Rough figures, taken from calculations and perturbed at random

- β-gallium oxide, Mg_Ga-In_Ga complex: approximate hybrid DFT (HSE06) association energy for (In_Ga–Mg_Ga)¹⁻ from In_Ga⁰ + Mg_Ga¹⁻ (positive means attraction) -0.17 eV
- 2H-tungsten disulfide, O_S-C_S complex: approximate hybrid DFT (HSE06) (remark: C_S–O_S(-1) has its parts in two layers) association energy for (C_S–O_S)¹⁻ from C_S¹⁻ + O_S⁰ (positive means attraction) -0.36 eV
- 2H-MoS2 [P63/mmc], Cl on S's site next to a vacancy of Mo: approximate hybrid DFT (HSE06) association energy for Fermi level in the middle of the gap (positive means attraction) 2.48 eV
- m-hafnium oxide, Si_Hf-Ba_Hf complex: approximate hybrid DFT (HSE06) (remark: the host may rearrange around Ba_Hf–Si_Hf(0); the host may rearrange around Ba_Hf(0)) association energy for (Ba_Hf–Si_Hf)⁰ from Ba_Hf⁰ + Si_Hf⁰ (positive means attraction) 2.24 eV
- magnesium oxide (MgO) [Fm3̄m, No. 225], V_O-Ti_Mg complex: approximate hybrid DFT (HSE06) (remark: Ti_Mg–v_O(+4) may not be converged) association energy for Fermi level at the valence band maximum (positive means attraction) -2.07 eV
- 4H-SiC [P63mc], As on Si's site next to Be on Si's site: approximate hybrid DFT (HSE06) association energy for (As_Si–Be_Si)¹⁻ from As_Si¹⁺ + Be_Si²⁻ (positive means attraction) 1.04 eV
- wurtzite gallium nitride [P6₃mc, No. 186], Zn_Ga-As_N complex: approximate hybrid DFT (HSE06) (remark: As_N–Zn_Ga can rearrange into a lower defect) association energy for Fermi level in the middle of the gap (positive means attraction) 0.13 eV
- HfSiO4 [I41/amd], P on Si's site next to P on Si's site: approximate hybrid DFT (HSE06) association energy for (P_Si–P_Si)⁰ from P_Si¹⁻ + P_Si¹⁺ (positive means attraction) 0.03 eV